| crystal | symmetry | theory | static dielectric constant ε_0 |
|---|---|---|---|
| Ni₂Pa₂O₇ | C2/m | ML-r2SCAN+U and HSE06 | 18.2 |
| copper(II) gallate (CuGa₂O₄) | Imma | ML-r2SCAN+U and HSE06 | 10.5 |
| MgRu₂O₆ | Pnma | ML-r2SCAN and HSE06 | 42.8 |
| GeSeS | C2/m | ML-r2SCAN and r2SCAN+rVV10 | 7.8 |
| ThMnAsN | P4/nmm | ML-r2SCAN and HSE06 | 25.2 |
| KNiBe3F9 | P-6c2 | ML-DFT-r2SCAN | 4.41 |
| Li₂WS₄ | I4̄2m | ML-r2SCAN and r2SCAN+rVV10 | 5.57 |
| La₃PaTi₃V₂O₁₈ | I4̄2m | ML-DFT-r2SCAN | 32.5 |
| Cl₂Ge₂O₅(GeO₃)₂ | P2₁/c | ML-DFT-r2SCAN | 7.5 |
| Dy₆MoO₁₂ | R3̄ | ML-DFT-r2SCAN | 27.5 |
| LaYCoAlO₆ | P2₁ | ML-DFT-r2SCAN | 19.5 |
| CuRhSe2 | R-3m | ML-DFT-r2SCAN | 14.2 |